- GaBO3 [Ima2], neutral O vacancy, O-rich: ML-r2SCAN defect formation energy 4.70 eV
- C7H6O4S [P21/c], neutral missing O atom, under oxygen-rich conditions: ML-r2SCAN+U defect formation energy 2.11 eV
- PdDySe2 [P21/c], neutral missing Se atom, under selenium-rich conditions: ML-r2SCAN defect formation energy 2.16 eV
- KSb3 [C2/m], neutral K vacancy, K-rich: ML-r2SCAN+rVV10 defect formation energy 2.23 eV